## FrBaPSe4 [P21]
ML-r2SCAN+rVV10 results
hole mass: 1.23 m_e

## KNpH2Cl8 [Cm]
ML-r2SCAN+rVV10 results
hole mass: 16.9 m_e

## GeSi2Te6 [C2/c, no. 15]
ML-r2SCAN+rVV10, averaged at 300 K results
mean hole mass: 0.64 mₑ

## Ag3Lu3ZrS8 [R-3m]
ML-r2SCAN results
hole mass: 0.63 m_e

## gadolinium scandium oxide (GdScO3) [R-3c, no. 167]
ML-r2SCAN results
hole mass: 1.41 m_e

## VNi2SnO6 [R3]
ML-r2SCAN+U results
hole mass: 8.0 m_e

## MnBiFe2O6 [P2_1/m, no. 11]
ML-r2SCAN+U results
hole mass: 3.8 m_e

## W2U2Rb2O13 [P-1, no. 2]
ML-r2SCAN results
hole mass: 5.8 m_e